| formula | symmetry | theory | electron polaron stabilization energy [meV] |
|---|---|---|---|
| Al₂TeSe₄ | #87 | ML-DFT-r2SCAN | 37 |